Predictions of a model fitted to DFT (not simulated directly)

[ML-HSE06 hybrid DFT] amorphous magnesium tantalum titanium oxide (Ta/(Mg+Ta+Ti) = 0.37, Ti/(Mg+Ta+Ti) = 0.1) (remark: a learned potential made the glass): estimated gap with tail states = 4.66 eV
[ML-r2SCAN with HSE06 band edges] VPt/ZnO (101̄0) interface (remark: this method failed a lab check): electron barrier = -0.13 eV
[ML-r2SCAN+rVV10] NiMnSb (110) deposited on CuGaSe₂ (110) (remark: this method failed a lab check): work of separation = 1.36 J/m²
[ML-r2SCAN+rVV10] Fm-3m Pd(110) on Fd-3m Si(100), fit 3 (remark: this method failed a lab check): work of separation = 4.41 J/m²